- Cs3Fe2NbO9 (P-3m1), absolute temperature 300 K: ML-r2SCAN+U isotopically pure lattice thermal conductivity 2.6 W/(m K)
- GaNiMn3O8 (R-3m), absolute temperature 300 K: ML-r2SCAN+U isotopically pure lattice thermal conductivity 17 W/(m K)